Approximate values from a learned model for materials that may not exist

Q: What does ML-HSE06 on a learned potential's paths give for Sn vacancy migration in NaScSnO₄ (Pmc2₁) (ion charge: 2, path: the easiest)?
A: The migration energy is 1.8 eV.

Q: What does ML-r2SCAN on a learned potential's paths give for Zn vacancy migration in ScZn₃ (P6₃/mmc) (path: the easiest)?
A: The migration energy is 0.4 eV.

Task: estimate the ML-r2SCAN on a learned potential's paths result for Sc vacancy migration in scandium tungstate (C2/c) (ion charge: 3, path: the easiest).
Answer: migration energy 2.2 eV

Q: What does ML-HSE06 on a learned potential's paths give for Cd vacancy migration in cadmium telluride (F-43m) (ion charge: 2, path: the easiest)?
A: The migration energy is 1.0 eV.

Task: estimate the ML-HSE06 on a learned potential's paths result for As migration by the interstitial mechanism in Ca5Sn2As6 (Pbam) (path: the easiest).
Answer: migration energy 0.7 eV

Task: estimate the ML-r2SCAN on a learned potential's paths result for F vacancy migration in Cs₂SnBr₃F₃ (P2₁3) (ion charge: -1, path: the easiest).
Answer: migration energy 0.3 eV

Task: estimate the ML-r2SCAN on a learned potential's paths result for B vacancy migration in Zr₂BeB₃ (P6/mmm) (path: the easiest).
Answer: migration energy 2.3 eV

Task: estimate the ML-HSE06 on a learned potential's paths result for Mg migration by the interstitial mechanism in MgAs2 (Pm-3m) (path: the easiest).
Answer: migration energy 0.3 eV

Q: What does ML-r2SCAN+rVV10 on a learned potential's paths give for Sc vacancy migration in CaSc₂Se₄ (P2/m) (ion charge: 2, path: the easiest)?
A: The migration energy is 1.4 eV.

Task: estimate the ML-HSE06 on a learned potential's paths result for interstitial Na diffusion in sodium tetrachloropalladate (P4/mmm) (ion charge: 1, path: the easiest).
Answer: migration energy 0.4 eV

Q: What does ML-r2SCAN on a learned potential's paths give for Ru vacancy migration in Ru₃Au (Pm-3m) (path: the easiest)?
A: The migration energy is 1.6 eV.

Q: What does ML-r2SCAN on a learned potential's paths give for N vacancy migration in Ba₃MnN₃ (P6₃/m) (path: the easiest)?
A: The migration energy is 1.5 eV.

Q: What does ML-r2SCAN on a learned potential's paths give for W vacancy migration in tungsten (Im-3m) (path: the easiest)?
A: The migration energy is 2.1 eV.

Q: What does ML-HSE06 on a learned potential's paths give for H vacancy migration in C₈H₄Br₃N (P2₁/c) (ion charge: 3, path: the easiest)?
A: The migration energy is 0.8 eV.

Task: estimate the ML-HSE06 on a learned potential's paths result for Al vacancy migration in ordered AlSb₀.₂₅P₀.₇₅ (P-43m) (ion charge: 3, path: the easiest).
Answer: migration energy 1.5 eV

Task: estimate the ML-r2SCAN on a learned potential's paths result for Zn vacancy migration in Zn₂PbO₄ (P4₁22) (ion charge: 2, path: the easiest).
Answer: migration energy 0.5 eV

Q: What does ML-r2SCAN+rVV10 on a learned potential's paths give for S vacancy migration in KAlSi₂S₆ (I4/mcm) (ion charge: -2, path: the easiest)?
A: The migration energy is 0.8 eV.

Task: estimate the ML-r2SCAN on a learned potential's paths result for Ba migration by the vacancy mechanism in BaZr4Ga12 (Im-3) (path: the easiest).
Answer: migration energy 2.9 eV

Q: What does ML-r2SCAN on a learned potential's paths give for Gd vacancy migration in gadolinium titanate (Fd-3m) (ion charge: 3, path: the easiest)?
A: The migration energy is 2.6 eV.

Task: estimate the ML-r2SCAN on a learned potential's paths result for Se vacancy migration in CoWO₃(SeO₄) (Pmn2₁) (ion charge: 2, path: the easiest).
Answer: migration energy 1.9 eV

Task: estimate the ML-r2SCAN on a learned potential's paths result for Sn vacancy migration in Sc₆Ga₂Sn (Immm) (path: the easiest).
Answer: migration energy 2.2 eV

Task: estimate the ML-HSE06 on a learned potential's paths result for Cu vacancy migration in Cu₂NiPbS₄ (I-42m) (ion charge: 1, path: the easiest).
Answer: migration energy 0.8 eV

Q: What does ML-r2SCAN on a learned potential's paths give for O vacancy migration in niobium pentoxide (Pnma) (ion charge: 2, path: the easiest)?
A: The migration energy is 0.7 eV.

Task: estimate the ML-r2SCAN on a learned potential's paths result for Sr vacancy migration in SrAl (Pm-3m) (path: the easiest).
Answer: migration energy 0.5 eV

Q: What does ML-HSE06 on a learned potential's paths give for interstitial Mo diffusion in Ra₂CdMoO₆ (Fm-3m) (ion charge: 2, path: the easiest)?
A: The migration energy is 1.5 eV.

Task: estimate the ML-r2SCAN+rVV10 on a learned potential's paths result for Cr vacancy migration in manganese thiochromite (C2/m) (ion charge: 2, path: the easiest).
Answer: migration energy 1.5 eV

Task: estimate the ML-r2SCAN on a learned potential's paths result for Zn vacancy migration in Zr₂Zn₂C (R-3m) (path: the easiest).
Answer: migration energy 0.4 eV

Task: estimate the ML-r2SCAN on a learned potential's paths result for Li vacancy migration in Li₂B₂SeO₃ (C2) (ion charge: 1, path: the easiest).
Answer: migration energy 0.4 eV

Task: estimate the ML-r2SCAN on a learned potential's paths result for Mg vacancy migration in MgPt₅Ge (P4/mmm) (path: the easiest).
Answer: migration energy 2.7 eV

Q: What does ML-r2SCAN+rVV10 on a learned potential's paths give for Ag vacancy migration in Ag₂MgSiTe₄ (I-42m) (ion charge: 1, path: the easiest)?
A: The migration energy is 0.6 eV.

Task: estimate the ML-HSE06 on a learned potential's paths result for interstitial Se diffusion in BiGa₃Se₆ (R-3m) (path: the easiest).
Answer: migration energy 0.6 eV

Task: estimate the ML-HSE06 on a learned potential's paths result for O vacancy migration in Hf₂SiGeO₈ (P2₁) (ion charge: -2, path: the easiest).
Answer: migration energy 0.9 eV